Surrogate-model predictions

formula	theory	remark	W_sep [J m⁻²]
Pm-3m FeCo(110)/I41/amd ThSiO4(100) interface	ML-estimated r2SCAN+rVV10	this method failed a lab check: work of separation	1.31
Cmc21 MoP2(111)/I4/mmm Cs2HgO2(101) interface	ML-estimated r2SCAN+rVV10	this method failed a lab check: work of separation	0.33
P6/mmm YSi2(11-20)/Im-3m Ta(111) interface	ML-estimated r2SCAN+rVV10	-	3.35
Pm-3n Nb3Au(111) on Pm-3n W(111)	ML-estimated r2SCAN+rVV10	-	6.36
Fe2P-structured Pd2Si(10−11)–Au(111) interface	ML-estimated r2SCAN+rVV10	this method has passed no lab check, and failed one on pairs that react	2.27
P63/mmc Zr2InN(0001)/Pm-3m ZrRh3(100) interface	ML-estimated r2SCAN+rVV10	-	5.69
Fm-3m LaMg3(111)/P-31c Ti6O(10-10) interface	ML-estimated r2SCAN+rVV10	-	3.01
P4/mmm Ca3BN3(110)/Pnna BiTaO4(010) interface	ML-estimated r2SCAN+rVV10	-	0.83
molybdenum disilicide-structured MoSi2(110)–Pb(001) interface	ML-estimated r2SCAN+rVV10	this method has passed no lab check, and failed one on pairs that react	1.4
Fm-3m LaTe(100)/Pbam Y4C5(010) interface	ML-estimated r2SCAN+rVV10	-	1.66
Pnnm RuAs2(010)/P-3m1 La2O3(0001) interface	ML-estimated r2SCAN+rVV10	-	0.67
Fm-3m Na2S(111)/Fd-3m Si(111) interface	ML-estimated r2SCAN+rVV10	-	0.74
Pnnm CrB4(001)/Pm-3m ThTe(110) interface	ML-estimated r2SCAN+rVV10	-	2.69
P2/c ScNbO4(110) on Fm-3m KI(100)	ML-estimated r2SCAN+rVV10	-	0.33
Pmmn CuTe(001)/Pmc21 InGaN2(010) [wurtzite (10-10)] interface	ML-estimated r2SCAN+rVV10	this method failed a lab check: work of separation	0.57
delafossite-structured PtCoO2(11−20)–Hf(0001) interface	ML-estimated r2SCAN+rVV10	this method has passed no lab check, and failed one on pairs that react	4.8
Fm-3m NbN(100) on I4/mcm Zr2Ni(110)	ML-estimated r2SCAN+rVV10	-	3.25
Fd-3m LaRu2(100)/I4/mmm Pt2Si(112) interface	ML-estimated r2SCAN+rVV10	-	3.24
I4/mmm In(110)/Fd-3m YRh2(100) interface	ML-estimated r2SCAN+rVV10	-	2.72
Fd-3m ZrMo2(111) on Pm-3m TmIn3(110)	ML-estimated r2SCAN+rVV10	-	3.32
P-6m2 WC(10-11)/I-42d CuPN2(100) interface	ML-estimated r2SCAN+rVV10	this method failed a lab check: work of separation	3.39
R-3c TeO3(0001)/R-3c Fe2O3(0001) interface	ML-estimated r2SCAN+rVV10	-	2.18
Cmcm Nb2B3(111)/Fm-3m KCl(100) interface	ML-estimated r2SCAN+rVV10	this method failed a lab check: work of separation	0.63
R-3m RbLaSe2(10-14)/Fm-3m PbSe(110) interface	ML-estimated r2SCAN+rVV10	-	0.53